Machine-learning estimates, not calculations

Compound	Space group	System	Theory	Result
silicon	-	Se atom occupying a Si site paired with a Na atom at an interstitial site	ML-HSE06	binding energy with the Fermi level at mid-gap 0.15 eV
hafnon, HfSiO4	-	Ta occupying one Si site paired with Cu at a site normally held by Hf at nearest-neighbour distance	estimated HSE06	binding energy, neutral complex from neutral partners 5.79 eV
InGaZnO4	P2/m	Nb occupying one Ga site immediately neighbouring the Ga-on-Zn substitution, an ordered alloy	estimated HSE06	binding energy (positive if they attract) (between neutral defects) -0.62 eV
rutile TiO2	-	nearest-neighbour pair of Ge occupying one Ti site and Te occupying one O site	ML-estimated HSE06	pair binding energy for a Fermi level at mid-gap 0.21 eV
β-Ga2O3	-	nearest-neighbour pair of the Sn_Ga substitutional defect and a single La atom replacing Ga	ML-predicted HSE06	Fermi-level-dependent binding energy at mid-gap -0.02 eV
In0.5Ga0.5As, with In and Ga in alternate (001) planes (the real alloy is mostly random)	-	Te on As's site next to Y on Ga's site	ML-predicted HSE06	binding energy with the Fermi level at the valence band's top 0.03 eV
monoclinic ZrO2	-	Ba at a Zr site next to Sn on the Zr site	ML-HSE06	neutral binding energy 0.69 eV
HfZrO4	Pc	Mn on the Hf sublattice directly beside Y on the Hf sublattice, an ordered alloy	surrogate HSE06	binding energy (positive if they attract) (Fermi level at the conduction band's bottom) -0.41 eV
wurtzite ZnO	P63mc	complex of the Co_i defect and one As atom in place of a host O atom at nearest-neighbour separation	surrogate HSE06	binding energy for As_O(0) + Co_i(+2) → As_O–Co_i(+2) 1.22 eV
bixbyite In2O3	-	B occupying one In site and Y at a site normally held by In side by side	estimated HSE06	binding energy (attraction positive) for B_In(0) + Y_In(0) → B_In–Y_In(0) 0.25 eV
bulk 2H-WS2	-	Lu on W's site next to P on S's site	ML-HSE06	binding energy (Fermi level at the valence band's top) 0.28 eV
wurtzite GaN	P63mc	nearest-neighbor pair of an extra, interstitial Na atom and substitutional Cd on the Ga sublattice	estimated HSE06	binding energy for all-neutral constituents 3.36 eV
CaF2	Fm-3m	complex of a carbon atom occupying a fluorine site and chlorine substituting for fluorine	ML-predicted HSE06	association energy for C_F(-1) + Cl_F(0) → C_F–Cl_F(-1) 0.99 eV
monoclinic HfO2	-	Ta_Hf-Cr_i complex	ML-HSE06	binding energy for Ta_Hf(-1) + Cr_i(-1) → Ta_Hf–Cr_i(-2) 0.4 eV
C	Fd-3m	interstitial Fe beside B in place of one C atom	ML-predicted HSE06	complex binding energy, B_C(-1) + Fe_i(+1) → B_C–Fe_i(0) 1.45 eV
β-Si3N4	-	nearest-neighbor pair of an extra, interstitial Fe atom and a Nb atom occupying a Si site	surrogate HSE06	energy released by the reaction Nb_Si(-1) + Fe_i(0) → Nb_Si–Fe_i(-1) 1.22 eV
4H-SiC	-	C_Si-Cl_Si pair	ML-predicted HSE06	charge-conserving binding energy for C_Si(0) + Cl_Si(+3) → C_Si–Cl_Si(+3) 0.45 eV
alpha-Ge	-	In on Ge's site next to interstitial Be	ML-predicted HSE06	binding energy (positive if they attract) (between neutral defects) 0.88 eV
α-quartz SiO2	-	complex of substitutional boron on the silicon sublattice and a carbon atom at an interstitial site	ML-estimated HSE06	binding energy (positive if they attract) (B_Si(-1) + C_i(+1) → B_Si–C_i(0)) 2.82 eV
quartz-type GeO2	-	Si on Ge's site next to Te on O's site	ML-HSE06	Fermi-level-dependent binding energy at the host's own trapped hole's level 0.4 eV
ZnTe	F-43m	complex of an As_Te substitution and an extra, interstitial Zn atom	estimated HSE06	stabilization energy of the pair in As_Te(-1) + Zn_i(0) → As_Te–Zn_i(-1) 0.43 eV
fluorite CeO2	-	Al_Ce-Fe_Ce complex	ML-estimated HSE06	binding energy of the pair in charge state +3 0.36 eV
θ-Al2O3	-	Ag on the Al site next to interstitial Li	surrogate HSE06	fixed-charge binding energy for Ag_Al(-1) + Li_i(+1) → Ag_Al–Li_i(0) 1 eV
zinc-blende ZnSe	-	nearest-neighbour configuration of interstitial C and an extra Na atom between lattice sites	ML-predicted HSE06	binding energy with the Fermi level at mid-gap 0.4 eV
zinc-blende InP	-	nearest-neighbour configuration of substitutional Mg on the In site and interstitial Fe	surrogate HSE06	binding energy (positive if they attract) (Mg_In(-1) + Fe_i(0) → Mg_In–Fe_i(-1)) 0.2 eV
SiGe, ordered as zinc blende (the real alloy is random)	-	C on the Si site paired with substitutional Nb on the Ge sublattice	estimated HSE06	binding energy associated with C_Si(0) + Nb_Ge(0) → C_Si–Nb_Ge(0) 0.53 eV
wurtzite AlN	-	Li on Al's site next to Mn on Al's site	ML-HSE06	binding energy (attraction positive) for Li_Al(-2) + Mn_Al(-1) → Li_Al–Mn_Al(-3) -1.06 eV
zinc-blende GaAs	-	one O atom in place of a host As atom paired with O substituting for As at nearest-neighbour distance	ML-estimated HSE06	pair binding energy at total charge +2 0.16 eV
rhombohedral LaAlO3	-	B_La substitution next to a Ca_La substitution	ML-HSE06	binding energy for B_La(+2) + Ca_La(0) → B_La–Ca_La(+2) 0.67 eV
C-type Y2O3	-	nearest-neighbor pair of a Na atom at an interstitial site and K in place of one Y atom	ML-estimated HSE06	binding energy with the Fermi level at mid-gap 0.74 eV
2H-MoS2	P63/mmc	Be on Mo's site next to Ge on Mo's site	surrogate HSE06	binding energy (positive if they attract) (Be_Mo(-2) + Ge_Mo(-1) → Be_Mo–Ge_Mo(-3)) -0.32 eV
antiferrodistortive SrTiO3	-	N on the O sublattice in the first coordination shell of Al on the Ti sublattice	ML-estimated HSE06	fixed-charge binding energy (q = +3) 0.96 eV